Approximate values from a learned model for possibly hypothetical materials (not simulated directly).

Within ML-DFT (r2SCAN), the C₄₉-TiSi₂/AlSb(110) interface is found to have an interface energy E_int of 1.21 J/m2.

Within ML-DFT (r2SCAN), the TaC/GaSb(001) interface is found to have an interface energy E_int of 1.58 J/m2.

the TaSi₂/Ge(001) interface was studied in ML-DFT (r2SCAN), where its interface energy E_int equals 1.63 J/m2.

the CoAs/Si(111) interface was studied in ML-DFT (r2SCAN), where its interface energy E_int equals 0.68 J/m2.

Within ML-DFT (r2SCAN), the PdCoO₂/BP(001) interface is found to have an interface energy E_int of -1.92 J/m2.

Within ML-DFT (r2SCAN), the Hf₅Si₃/Si(001) interface, with Er segregation is found to have an interface energy E_int of 0.61 J/m2.

Within ML-DFT (r2SCAN), Pd3P on In2AsP(001) is found to have an interface energy E_int of 0.53 J/m2.

the PtAl₂/ZnSe(001) interface was studied in ML-DFT (r2SCAN), where its interface energy E_int equals 0.85 J/m2.

LaSe on SiGe(110) was studied in ML-DFT (r2SCAN), where its interface energy E_int equals 0.79 J/m2.

Within ML-DFT (r2SCAN), the YIr/Ga₂AsSb(001) interface is found to have an interface energy E_int of -0.24 J/m2.

Within ML-DFT (r2SCAN), Nb6C5 on 3C-SiC(110) is found to have an interface energy E_int of 2.62 J/m2.

Within ML-DFT (r2SCAN), the LaTe/CdTe(001) interface is found to have an interface energy E_int of -0.33 J/m2.

Within ML-DFT (r2SCAN), the Pt₃Si/CdSe(000-1) interface is found to have an interface energy E_int of 0.92 J/m2.

Within ML-DFT (r2SCAN), VPt3 on BAs(001) is found to have an interface energy E_int of 0.84 J/m2.

Within ML-DFT (r2SCAN), the V₅Si₃/AlN(10-10) interface is found to have an interface energy E_int of 2.92 J/m2.

Within ML-DFT (r2SCAN), the Sr/ZnO(0001) interface is found to have an interface energy E_int of -4.19 J/m2.